Calculated results with some random noise added

CaF2 [Fm-3m], nearest-neighbor pair of a vacant fluorine site and substitutional sodium on the calcium sublattice; approximate HSE06; binding energy (positive if they attract) (between neutral defects) 7.34 eV
zinc-blende GaAs, Ru atom at an interstitial site [+2]; approximate HSE06 (remark: At the highest saddle the closed shell isn't the lowest electronic state; If the spin changes on the way, to 2 unpaired electrons, the barrier in r2SCAN in the smaller cell could be as low as 1.29 eV; If the spin changes on the way, to 4 unpaired electrons, the barrier in r2SCAN in the smaller cell could be as low as 1.36 eV); rate-limiting migration barrier (in all three dimensions) 1.21 eV
Hf0.5Zr0.5O2 in hafnia's polar orthorhombic form, with Hf and Zr in alternate (001) planes, nearest-neighbor pair of titanium at a hafnium site and aluminum substituting for zirconium; approximate HSE06; CBM-referenced depth of ε(-2/-3) 0.45 eV
β-Ga2O3, S-on-O substitution next to the Ti-on-Ga substitution; approximate HSE06 (remark: S_O–Ti_Ga(+5) may not be converged; S_O(+4) may not be converged; the host may rearrange around S_O(+4)); binding energy (Fermi level at the host's own trapped hole's level) -1.68 eV
wurtzite GaN, Ga vacancy beside a F_N substitution; approximate HSE06; thermodynamic charge transition level (0/-1) from the valence band 1.96 eV
In2O3 [Ia-3], substitutional C on the O sublattice diffusing with a O vacancy carrying total charge 0, bixbyite; approximate r2SCAN (remark: r2SCAN's barrier changed by -0.36 eV from the smaller supercell to the larger, so it may not be converged in the cell's size); hopping barrier for long-range diffusion (at least along [1 1 1]) 1.94 eV
BeO, Ta interstitial [+2], wurtzite, unpaired electrons: 1; approximate HSE06; migration energy (within the (0 0 1) plane) 1.79 eV
α-Al2O3 [R-3c], C in place of one Al atom paired with interstitial H; approximate HSE06 (remark: C_Al–H_i(-2) has rearranged away from the named sites; the host may rearrange around C_Al–H_i(-3)); ε(-2/-3) − E_V 6.6 eV
germanium, Mg atom at an interstitial site carrying total charge +2; approximate HSE06; migration energy (in all three dimensions) 0.41 eV
cubic diamond (C), Ge on C's site next to S on C's site; approximate HSE06; reaction energy gain for Ge_C(0) + S_C(-1) → Ge_C–S_C(-1) -0.28 eV
Si-I, nearest-neighbor pair of tellurium on the silicon site and an indium atom occupying a silicon site; approximate HSE06; ε(+1/0) referenced to the valence band edge 0.91 eV
wurtzite AlN, C_N-V_Al pair; approximate HSE06 (remark: C_N–v_Al(+4) can rearrange into a lower defect; C_N–v_Al(+4) may not be converged; C_N–v_Al(+3) can rearrange into a lower defect; C_N–v_Al(+3) may not be converged; C_N–v_Al can rearrange into a lower defect); transition level for +4/+3 relative to the VBM 0.9 eV